Task: estimate the ML-DFT-r2SCAN result for Br solute in Al at 500 K.
Answer: Gibbs free energy of grain boundary segregation -1.6 eV

Q: What does ML-DFT-r2SCAN give for P in Rh at 600 K?
A: The Gibbs free energy of grain boundary segregation is -1.5 eV.

Task: estimate the ML-DFT-r2SCAN result for Zr solute in Au at 750 K.
Answer: Gibbs free energy of grain boundary segregation -0.2 eV

Task: estimate the ML-DFT-r2SCAN result for N solute in Au at 850 K.
Answer: Gibbs free energy of grain boundary segregation -0.3 eV

Q: What does ML-DFT-r2SCAN give for O solute in Ta at 900 K?
A: The Gibbs free energy of grain boundary segregation is -1.3 eV.

Q: What does ML-DFT-r2SCAN give for Cd solute in Pd at 700 K?
A: The Gibbs free energy of grain boundary segregation is -0.1 eV.

Task: estimate the ML-DFT-r2SCAN result for Li solute in Co at 900 K.
Answer: Gibbs free energy of grain boundary segregation -0.2 eV

Task: estimate the ML-DFT-r2SCAN result for Ta in W at 600 K.
Answer: Gibbs free energy of grain boundary segregation -0.2 eV

Task: estimate the ML-DFT-r2SCAN result for Co solute in Pt at 450 K.
Answer: Gibbs free energy of grain boundary segregation 0.0 eV

Task: estimate the ML-DFT-r2SCAN result for Nb solute in Pt at 600 K.
Answer: Gibbs free energy of grain boundary segregation -0.1 eV

Q: What does ML-DFT-r2SCAN give for Nb in Al at 850 K?
A: The Gibbs free energy of grain boundary segregation is -0.4 eV.

Q: What does ML-DFT-r2SCAN give for Pd solute in W at 600 K?
A: The Gibbs free energy of grain boundary segregation is -1.5 eV.